Approximate values from a learned model for materials that may not exist:

With ML-DFT (r2SCAN), we obtain for La₁₂Y₅Co₄Cu₁₅Rh₄ [F4̄3m] a plasma energy of 1.68 eV.
With ML-r2SCAN+rVV10, we obtain for tetragonal AgYTe₂(101)/tetragonal Ba₄Sb₂O(001) (remark: this method failed a lab check) a work of separation W_sep of 0.62 J m⁻².
Calculations on the a-Y₀.₆P₀.₄O₁.₁₆N₀.₅–4H-SiC interface with ML-r2SCAN with hybrid band edges (remark: a learned potential made the glass; this method failed a lab check) yield an Ec(Y₀.₆P₀.₄O₁.₁₆N₀.₅) - Ec(4H-SiC) of 1.42 eV.
With ML-DFT (r2SCAN), we obtain for the (100) face of Zr₅Sn₂Sb₂ [Cmcm] a surface energy of 1.05 J m⁻².